Crystal  Theory  Interface dipole (ID) [eV]
ZrPtGe(001)/rhombohedral alumina(011̄2) stack  ML-r²SCAN+rVV10  0.72
zirconium monogermanide (110)/Sr₂In₂O₅(100) stack  ML-r²SCAN+rVV10  -0.31
molybdenum trioxide (100)/Ba₂ZrS₄(101) stack  ML-r²SCAN+rVV10  1.94
Pm-3m NdHg(100) on P-3m1 SnS2(0001)  ML-r²SCAN+rVV10  -2.45
aluminum phosphide (110)/cesium fluoride (110) stack, fit 2  ML-r²SCAN+rVV10  3.39
nickel arsenide (101̄1)/bismuth germanate (110) stack  ML-r²SCAN+rVV10  -0.05
MgB₉N(101̄1)/CaCd₂As₂(0001) stack, fit 2  ML-r²SCAN+rVV10  0.85
P63/mmc Ti2GaN(0001) on I-42d CuGaSe2(101)  ML-r²SCAN+rVV10  0.11
Im-3m Nb(110) on Pnma PrScO3(100)  ML-r²SCAN+rVV10  2.03
I41/amd YPO4(100) on Pnma SrH2(001)  ML-r²SCAN+rVV10  1.25
tin disulfide (0001)/cubic perovskite NaCaF₃(100) stack  ML-r²SCAN+rVV10  0.02
NdCuS₂(001)/germanium(100) stack  ML-r²SCAN+rVV10  -0.13